Surrogate-model predictions for materials that may not exist

1. orthorhombic Hf5Si4Mo4W5 (Immm, No. 71): ML-r²SCAN Debye temp. 387 K
2. tetragonal CaAg3Au (I4mm, No. 107): ML-r²SCAN maximum ρλ over the transport axes 17 ×10⁻¹⁶ Ω m²